Estimates from a network trained on simulations for possibly hypothetical materials (not first-principles results).

ML-r²SCAN gives CoSi on AlP(001) an interface energy of 1.9 J/m².
ML-r2SCAN+rVV10 predicts that Fm-3m TiN(100) deposited on Fd-3m Ge(100), coincidence cell 4 (remark: this method failed a lab check) has a work of separation of 1.2 J/m².
ML-r²SCAN predicts that non-crystalline La15.5Ga10.8Si4.7W5O64 (remark: a learned potential made the glass) has a static dielectric constant of 16.
ML-r2SCAN+rVV10 gives triclinic Pr3Rb3As4Se16 in P-1, no. 2 a hole mass of 2.1 m_e.
ML-r2SCAN with HSE06 band edges predicts that CrB on top of CdTe(110) (remark: this method failed a lab check) has an electron barrier of -0.1 eV.
ML-r²SCAN predicts that the Ga–V antisite pair in L21 GaVFe2 (charge: 0) has an energy to exchange two nearby atoms of 1.0 eV.
ML-HSE06 gives Br substituting for O in rhombohedral ZnMgO2 in R-3m, no. 166 (remark: further charges may be stable) a transition level above valence band (+1/0) of 4.5 eV.
ML-r2SCAN+rVV10 with HSE06 band edges predicts that a Zn(0001) coating on TiO2(001) (brookite type) has an electron barrier of 0.4 eV.
ML-r2SCAN with HSE06's shift gives non-crystalline GeSeS (atomic ratio Ge:Se:S = 47:9:44) (remark: a learned potential made the glass; this method failed a lab check) a predicted Tauc gap of 1.1 eV.
ML-r²SCAN gives a-SiO2/a-HfO2 (oxide layer: 75% Cs + 25% Tb) (remark: a learned potential made the glass; this method failed a lab check; the HfO2 is largely crystalline) a threshold shift of -1.76 V.
ML-r2SCAN+rVV10 gives a Tl(0001) coating on W5Si3-type W5Si3(101) (remark: this method failed a lab check) a work of separation of 1.7 J/m².
ML-r²SCAN predicts that TiIr3 on top of AlGaSb2(110) has an interface energy of 0.7 J/m².
ML-r2SCAN+rVV10 predicts that non-crystalline Sn–Ta–O–N (35.8 at.% Sn, 1.5 at.% Ta, 37.6 at.% O and 25.1 at.% N) (remark: a learned potential made the glass) has a density of 6.5 g/cm³.
ML-r2SCAN+rVV10 gives trigonal ZnLa2SrO5 (01-11) in P-3m1, no. 164 a surface energy of 1.0 J/m².
ML-r²SCAN gives tetragonal Al4CoZr2Ge2 (001) in I4/mmm, no. 139 a work function of 3.3 eV.
ML-r²SCAN predicts that NbRh on amorphous SiO2 (remark: a learned potential made the glass; this method failed a lab check) has an effective work function of 4.2 eV.